| Formula | Method | Remark | Result |
|---|---|---|---|
| KNbO3/SrZrO3 interface (substrate: KTaO3(001)) | an ML model of a dielectric-dependent hybrid + SOC | this method failed a lab check | conduction band discontinuity ΔE_c (positive if higher in SrZrO3) 2.57 eV |
| CaxPb1−xZrO3 (x = 0.5)/Sr0.5Ca0.5Zr0.75Ti0.25O3 interface (substrate: YGa0.25Lu0.75O3(001)) | an ML model of a dielectric-dependent hybrid + SOC | this method failed a lab check | conduction band discontinuity ΔE_c (positive if higher in Sr0.5Ca0.5Zr0.75Ti0.25O3) -0.85 eV |
| SrGeO3/Ba0.5Sr0.5TiO3 on AgNbO3(001) | an ML model of a dielectric-dependent hybrid + SOC | this method failed a lab check | conduction band discontinuity ΔE_c (positive if higher in Ba0.5Sr0.5TiO3) 1.24 eV |
| β-Al0.25In0.25Ga1.5O3/β-(InxGa1−x)2O3 (x = 0.25) interface (substrate: β-Ga2O3(−201)) | an ML model of a dielectric-dependent hybrid + SOC | this method failed a lab check | conduction band discontinuity ΔE_c (positive if higher in β-In0.5Ga1.5O3) -0.28 eV |
| β-(AlxGa1−x)2O3 (x = 0.625)/β-Al0.75In0.5Ga0.75O3 interface (substrate: β-Ga2O3(010)) | an ML model of a dielectric-dependent hybrid + SOC | this method failed a lab check | conduction band discontinuity ΔE_c (positive if higher in β-Al0.75In0.5Ga0.75O3) -1.34 eV |
| β-Al0.75In0.5Ga0.75O3/β-Al1.5In0.25Ga0.25O3 interface (substrate: β-Al0.75In0.5Ga0.75O3(−201)) | an ML model of a dielectric-dependent hybrid + SOC | this method failed a lab check | conduction band discontinuity ΔE_c (positive if higher in β-Al1.5In0.25Ga0.25O3) 0.64 eV |
| β-AlInxGa1−xO3 (x = 0.25)/β-Al1.25In0.5Ga0.25O3 interface (substrate: β-AlIn0.5Ga0.5O3(001)) | an ML model of a dielectric-dependent hybrid + SOC | this method failed a lab check | conduction band discontinuity ΔE_c (positive if higher in β-Al1.25In0.5Ga0.25O3) -0.06 eV |
| LaScO3/YInO3 on Sr0.5Ca0.5Zr0.75Ti0.25O3(001) | an ML model of a dielectric-dependent hybrid + SOC | this method failed a lab check | conduction band discontinuity ΔE_c (positive if higher in YInO3) -1.26 eV |
| LaScO3/NaSbO3 on SrTiO3(001) | an ML model of a dielectric-dependent hybrid + SOC | this method failed a lab check | conduction band discontinuity ΔE_c (positive if higher in NaSbO3) -3.73 eV |
| NaSbO3/KTaxNb1−xO3 (x = 0.25) interface (substrate: SrTiO3(001)) | an ML model of a dielectric-dependent hybrid + SOC | this method failed a lab check | conduction band discontinuity ΔE_c (positive if higher in KTa0.25Nb0.75O3) 0.47 eV |
| CaSnO3/Ca0.5Pb0.5SnO3 on BaSnO3(001) | an ML model of a dielectric-dependent hybrid + SOC | this method failed a lab check | conduction band discontinuity ΔE_c (positive if higher in Ca0.5Pb0.5SnO3) 0.10 eV |
| β-Al0.5In0.5GaO3/β-AlIn0.25Ga0.75O3 on β-Al1.5In0.5O3(−201) | an ML model of a dielectric-dependent hybrid + SOC | this method failed a lab check | conduction band discontinuity ΔE_c (positive if higher in β-AlIn0.25Ga0.75O3) 0.49 eV |